Surrogate-model predictions

| crystal | functional | remark | work of separation [J/m²] |
|---|---|---|---|
| tetragonal tin dioxide (101) covered by tetragonal copper dialuminide (211) | estimated r²SCAN+rVV10 | this method failed a lab check: work of separation | 2.87 |
| tetragonal molybdenum dioxide (100) covered by cubic LuPd(110) | estimated r²SCAN+rVV10 | - | 2.56 |